Estimates from a network trained on simulations for materials that may not exist (not calculations):

When the B_Ni + Ni_B antisite pair in Ni₂YB₂C (I4/mmm, no. 139) (charge: 0) is calculated with ML-r2SCAN, the energy to exchange two nearby atoms is 2.48 eV.
We ran ML-r2SCAN on the Mn_Si + Si_Mn antisite pair in V₄Mn₇Ti₇Si₁₄C₃ (Immm, no. 71) (charge: 0) and found that its energy to exchange two nearby atoms is 1.82 eV.
We ran ML-r2SCAN on the Na_Hf + Hf_Na antisite pair in Na₂HfP₂O₈ (P3̄, no. 147) (charge: 0) and found that its energy to exchange two nearby atoms is 2.40 eV.
We ran ML-r2SCAN on the Ge_Y + Y_Ge antisite pair in Y₂Ge₂O₇ (C2/m, no. 12) (charge: 0) and found that its energy to exchange two nearby atoms is 2.93 eV.
When the Mn_Co + Co_Mn antisite pair in Co₂Mn (Pnma, no. 62) (charge: 0) is calculated with ML-r2SCAN, the energy to exchange two nearby atoms is 0.29 eV.
We ran ML-r²SCAN+rVV10 on the Hg_Mg + Mg_Hg antisite pair in ordered Mg₀.₅Hg₀.₅S (R3m, no. 160) (charge: 0) and found that its energy to exchange two nearby atoms is -0.11 eV.
When Cu and Sn on each other's sites in MnCu8SnTe2P8W (C2/m) (charge: 0) is calculated with ML-r2SCAN, the energy to exchange two nearby atoms is 1.24 eV.
We ran ML-r2SCAN on the In_Hf + Hf_In antisite pair in In₆TiHf₅ (Immm, no. 71) (charge: 0) and found that its energy to exchange two nearby atoms is 1.13 eV.